Estimates for ideal, clean interfaces

With ML-estimated r2SCAN+rVV10, we obtain for P-3m1 La2O3(01-11) on P-3m1 CaMg2As2(0001) an interface separation energy of 1.13 J/m2. Calculations on monoclinic HfO₂(101̄) grown on cubic LiCl(100) with ML-estimated r2SCAN+rVV10 yield an interface separation energy of 0.62 J/m2.